# ML estimates for real and hypothetical materials

With ML-r2SCAN+rVV10, we obtain for melt-quenched amorphous GeTeS (atomic ratio Ge:Te:S = 46:26:28) (remark: a learned potential made the glass) a Young's modulus of 29.0 GPa.

With ML-DFT-r2SCAN, we obtain for a-NiTaSiP (atomic ratio Ni:Ta:Si:P = 61:18:14:7) (remark: a learned potential made the glass; the modulus is about 15% above a fully relaxed glass's) a Young's modulus of 152 GPa.

With ML-DFT-r2SCAN, we obtain for a-MoLu (atomic ratio Mo:Lu = 58:42) (remark: a learned potential made the glass; the modulus is about 15% above a fully relaxed glass's) a Young's modulus of 83 GPa.

With ML-r2SCAN+rVV10, we obtain for melt-quenched amorphous SbSeS (atomic ratio Sb:Se:S = 45:22:33) (remark: a learned potential made the glass) a Young's modulus of 20.0 GPa.

Calculations on melt-quenched amorphous Mg–Si–Hf–La–O (13.2 at.% Mg, 12.4 at.% Si, 6.6 at.% Hf, 6.6 at.% La and 61.2 at.% O) with ML-r2SCAN+rVV10 (remark: a learned potential made the glass) yield a Young's modulus of 101 GPa.

Calculations on melt-quenched amorphous Si–Al–O–N (25.7 at.% Si, 12.1 at.% Al, 47.9 at.% O and 14.3 at.% N) with ML-r2SCAN+rVV10 (remark: a learned potential made the glass) yield a Young's modulus of 123 GPa.

Calculations on melt-quenched amorphous GeSiSe (atomic ratio Ge:Si:Se = 26:22:52) with ML-r2SCAN+rVV10 (remark: a learned potential made the glass) yield a Young's modulus of 25.5 GPa.

With ML-r2SCAN+rVV10, we obtain for melt-quenched amorphous GeSbSe (atomic ratio Ge:Sb:Se = 18:5:77) (remark: a learned potential made the glass) a Young's modulus of 13.6 GPa.

With ML-r2SCAN+rVV10, we obtain for amorphous Sb27Ge25S48 (remark: a learned potential made the glass) a Young's modulus of 26.2 GPa.

Calculations on a-WTaY (atomic ratio W:Ta:Y = 60:36:4) with ML-DFT-r2SCAN (remark: a learned potential made the glass; the modulus is about 15% above a fully relaxed glass's) yield a Young's modulus of 172 GPa.

With ML-r2SCAN+rVV10, we obtain for melt-quenched amorphous Al–Hf–Ti–O (21.8 at.% Al, 8.5 at.% Hf, 6.7 at.% Ti and 63 at.% O) (remark: a learned potential made the glass) a Young's modulus of 151 GPa.

With ML-DFT-r2SCAN, we obtain for amorphous Ti43Ta45Cu12 (remark: a learned potential made the glass; the modulus is about 15% above a fully relaxed glass's) a Young's modulus of 103 GPa.

Calculations on a-NiHfCu (atomic ratio Ni:Hf:Cu = 62:19:19) with ML-DFT-r2SCAN (remark: a learned potential made the glass; the modulus is about 15% above a fully relaxed glass's) yield a Young's modulus of 117 GPa.

With ML-r2SCAN+rVV10, we obtain for melt-quenched amorphous Hf–Zr–Lu–O (21.6 at.% Hf, 6.5 at.% Zr, 6.2 at.% Lu and 65.6 at.% O) (remark: a learned potential made the glass) a Young's modulus of 142 GPa.

Calculations on melt-quenched amorphous Hf–Zr–Si–O (22.7 at.% Hf, 6.7 at.% Zr, 4 at.% Si and 66.7 at.% O) with ML-r2SCAN+rVV10 (remark: a learned potential made the glass) yield a Young's modulus of 137 GPa.

Calculations on melt-quenched amorphous Ta–Zn–Y–O (16.3 at.% Ta, 9.9 at.% Zn, 9.2 at.% Y and 64.5 at.% O) with ML-r2SCAN+rVV10 (remark: a learned potential made the glass) yield a Young's modulus of 102 GPa.

With ML-r2SCAN+rVV10, we obtain for amorphous Si38Al25Ta19Sc18 oxide (remark: a learned potential made the glass) a Young's modulus of 89 GPa.

Calculations on melt-quenched amorphous Nb–Zn–Hf–O (18.6 at.% Nb, 7.2 at.% Zn, 6.9 at.% Hf and 67.4 at.% O) with ML-r2SCAN+rVV10 (remark: a learned potential made the glass) yield a Young's modulus of 89 GPa.

With ML-r2SCAN+rVV10, we obtain for melt-quenched amorphous Ti–B–Al–O–N (27.2 at.% Ti, 5.2 at.% B, 4.9 at.% Al, 48.9 at.% O and 13.8 at.% N) (remark: a learned potential made the glass) a Young's modulus of 140 GPa.

Calculations on melt-quenched amorphous NaGeTeSe (atomic ratio Na:Ge:Te:Se = 16:50:29:5) with ML-r2SCAN+rVV10 (remark: a learned potential made the glass) yield a Young's modulus of 36.5 GPa.

Calculations on melt-quenched amorphous ZnGeTe (atomic ratio Zn:Ge:Te = 12:13:75) with ML-r2SCAN+rVV10 (remark: a learned potential made the glass) yield a Young's modulus of 21.9 GPa.

Calculations on amorphous As40Ge21Te22Se17 with ML-r2SCAN+rVV10 (remark: a learned potential made the glass) yield a Young's modulus of 23.8 GPa.

Calculations on melt-quenched amorphous SnBaSbSe (atomic ratio Sn:Ba:Sb:Se = 11:7:8:74) with ML-r2SCAN+rVV10 (remark: a learned potential made the glass) yield a Young's modulus of 18.5 GPa.

Calculations on melt-quenched amorphous Al–Si–O–N (27.5 at.% Al, 12.9 at.% Si, 44.7 at.% O and 14.9 at.% N) with ML-r2SCAN+rVV10 (remark: a learned potential made the glass) yield a Young's modulus of 159 GPa.

With ML-r2SCAN+rVV10, we obtain for amorphous La47Si46Al7 oxide (remark: a learned potential made the glass) a Young's modulus of 78 GPa.

Calculations on amorphous Si50Ba31B19 oxynitride with 29% N with ML-r2SCAN+rVV10 (remark: a learned potential made the glass) yield a Young's modulus of 60 GPa.

Calculations on amorphous As25S43Te32 with ML-r2SCAN+rVV10 (remark: a learned potential made the glass) yield a Young's modulus of 16.6 GPa.

Calculations on melt-quenched amorphous In–Al–Sc–O (32.4 at.% In, 4.4 at.% Al, 3.2 at.% Sc and 60 at.% O) with ML-r2SCAN+rVV10 (remark: a learned potential made the glass) yield a Young's modulus of 113 GPa.

With ML-r2SCAN+rVV10, we obtain for melt-quenched amorphous Sn–Ga–In–O (16.8 at.% Sn, 11.4 at.% Ga, 8.4 at.% In and 63.4 at.% O) (remark: a learned potential made the glass) a Young's modulus of 124 GPa.

Calculations on melt-quenched amorphous Hf–Nb–Bi–O (27 at.% Hf, 3.3 at.% Nb, 3 at.% Bi and 66.7 at.% O) with ML-r2SCAN+rVV10 (remark: a learned potential made the glass) yield a Young's modulus of 133 GPa.

Calculations on a-ZrSn (atomic ratio Zr:Sn = 57:43) with ML-DFT-r2SCAN (remark: a learned potential made the glass; the modulus is about 15% above a fully relaxed glass's) yield a Young's modulus of 86 GPa.

With ML-r2SCAN+rVV10, we obtain for amorphous La50Si31P16Pb3 oxide (remark: a learned potential made the glass) a Young's modulus of 69 GPa.